Estimated by a model fitted to DFT

Q: What does ML-predicted r²SCAN+rVV10 give for La(0001) (P63/mmc) deposited on Nb2O5(001) (C2/c) (remark: this method failed a lab check: work of separation)?
A: The work of separation is 2.41 J m-2.

Q: What does ML-predicted r²SCAN+rVV10 give for P6/mmm ThNi2(10-11) on Fm-3m SrS(100) (remark: this method failed a lab check: work of separation)?
A: The work of separation is 0.86 J m-2.

Q: What does ML-predicted r²SCAN+rVV10 give for ErAs(100) (Fm-3m) deposited on ZnSnSb2(100) (I-42d) (remark: this method failed a lab check: work of separation)?
A: The work of separation is 0.52 J m-2.

Q: What does ML-predicted r²SCAN+rVV10 give for TiAl3(001) (I4/mmm) deposited on Sm2O2S(01-11) (P-3m1) (remark: this method failed a lab check: work of separation)?
A: The work of separation is 1.62 J m-2.

Q: What does ML-predicted r²SCAN+rVV10 give for the FeB-type HfSi(210)–Ni(111) interface (remark: this method has passed no lab check, and failed one on pairs that react)?
A: The work of separation is 3.97 J m-2.

Q: What does ML-predicted r²SCAN+rVV10 give for Ba5Ta4O15(0001) (P-3m1) deposited on SrCl2(111) (Fm-3m)?
A: The work of separation is 0.26 J m-2.

Q: What does ML-predicted r²SCAN+rVV10 give for Imma Zn2SnO4(011) [spinel (111)] on Imma BaPbO3(110)?
A: The work of separation is 1.91 J m-2.

Q: What does ML-predicted r²SCAN+rVV10 give for Y4C5(010) (Pbam) deposited on Mo(100) (Im-3m)?
A: The work of separation is 4.04 J m-2.

Task: estimate the ML-predicted r²SCAN+rVV10 result for NiB(111) (Cmcm) deposited on Co2B(101) (I4/mcm).
Answer: work of separation 5.34 J m-2

Q: What does ML-predicted r²SCAN+rVV10 give for MnSb(10-10) (P63/mmc) deposited on YAg(100) (Pm-3m)?
A: The work of separation is 2.34 J m-2.

Task: estimate the ML-predicted r²SCAN+rVV10 result for Co2Al9(001) (P21/c) deposited on NiSi(111) (Pnma).
Answer: work of separation 3.42 J m-2

Task: estimate the ML-predicted r²SCAN+rVV10 result for MoO2(001) (P42/mnm) deposited on Nb(100) (Im-3m).
Answer: work of separation 3.3 J m-2

Task: estimate the ML-predicted r²SCAN+rVV10 result for TaP(001) (I41md) deposited on Si(111) (Fd-3m) (remark: this method failed a lab check: work of separation).
Answer: work of separation 4.27 J m-2

Task: estimate the ML-predicted r²SCAN+rVV10 result for CaMg2N2(0001) (P-3m1) deposited on Rb2PtCl6(111) (Fm-3m).
Answer: work of separation 0.65 J m-2

Task: estimate the ML-predicted r²SCAN+rVV10 result for SrPd5(10-10) (P6/mmm) deposited on MgB2(0001) (P6/mmm).
Answer: work of separation 3.77 J m-2

Q: What does ML-predicted r²SCAN+rVV10 give for CoCr2O4(111) (Fd-3m) deposited on NiWO4(120) (P2/c)?
A: The work of separation is 1.37 J m-2.